LaCaZn10 (space group Pmmm) | ML-r2SCAN | unscreened Drude plasma energy 4.85 eV
Ca6Mg2Cd (space group P-62m) | ML-r2SCAN+rVV10 | unscreened Drude plasma energy 3.63 eV
CaN9Au2 (space group I41/amd) | ML-r2SCAN | unscreened Drude plasma energy 1.83 eV
BaCaNiPt2 (space group C2/c) | ML-r2SCAN | unscreened Drude plasma energy 2.34 eV
NiRhGa2 (space group Pmc21) | ML-r2SCAN | unscreened Drude plasma energy 3.88 eV
Ca3PtIn3Ge2 (space group P-62m) | ML-r2SCAN | unscreened Drude plasma energy 3.18 eV
MgAl3 (space group P63/mmc) | ML-r2SCAN | unscreened Drude plasma energy 9.11 eV
Sr6MgZn5 (space group Cmmm) | ML-r2SCAN | unscreened Drude plasma energy 4.10 eV
MnGe4 (space group Ccce) | ML-r2SCAN | unscreened Drude plasma energy 3.50 eV
BaRu3Ga2 (space group P-3) | ML-r2SCAN | unscreened Drude plasma energy 3.15 eV
Sr2AgPb6 (space group Amm2) | ML-r2SCAN | unscreened Drude plasma energy 4.30 eV
MnCo5Zn4 (space group P4/mmm) | ML-r2SCAN | unscreened Drude plasma energy 4.07 eV
Nb6AgIr (space group Pm-3) | ML-r2SCAN | unscreened Drude plasma energy 3.25 eV
MgMnB (space group P4/nmm) | ML-r2SCAN+rVV10 | unscreened Drude plasma energy 3.44 eV
La4InIr (space group F-43m) | ML-r2SCAN | unscreened Drude plasma energy 1.40 eV
CaPt2Al2 (space group P4/nmm) | ML-r2SCAN | unscreened Drude plasma energy 4.54 eV
Zn5OF4 (space group I-4m2) | ML-r2SCAN | unscreened Drude plasma energy 3.43 eV
ZrNiRhPd (space group Pmmm) | ML-r2SCAN | unscreened Drude plasma energy 4.12 eV
BaRh3Ga4 (space group P4/mmm) | ML-r2SCAN | unscreened Drude plasma energy 4.33 eV
Sr3YMn12Mo6W2 (space group Cmmm) | ML-r2SCAN | unscreened Drude plasma energy 2.14 eV
NiPd2Te4 (space group C2/m) | ML-r2SCAN | unscreened Drude plasma energy 4.44 eV
BaPdGe (space group I41md) | ML-r2SCAN | unscreened Drude plasma energy 2.36 eV
Sc2Hf2Sn2N (space group I4/mmm) | ML-r2SCAN | unscreened Drude plasma energy 2.91 eV
WRh5S2 (space group I4/mmm) | ML-r2SCAN | unscreened Drude plasma energy 3.88 eV
CaCoSn3 (space group I4mm) | ML-r2SCAN | unscreened Drude plasma energy 3.56 eV
ScHf2Pd2 (space group Cmcm) | ML-r2SCAN | unscreened Drude plasma energy 3.76 eV
CuAl2S4 (space group P-42m) | ML-r2SCAN | unscreened Drude plasma energy 2.04 eV
TcTaPd (space group P4/nmm) | ML-r2SCAN | unscreened Drude plasma energy 4.41 eV
La2Pd4GaSc3 (space group P-4m2) | ML-r2SCAN | unscreened Drude plasma energy 3.15 eV
Zr4ZnAg7 (space group I-42m) | ML-r2SCAN | unscreened Drude plasma energy 2.76 eV
Ba3Pt2Ge3 (space group Cmcm) | ML-r2SCAN | unscreened Drude plasma energy 2.68 eV
Y2Cu4Zn5 (space group Fmmm) | ML-r2SCAN | unscreened Drude plasma energy 3.89 eV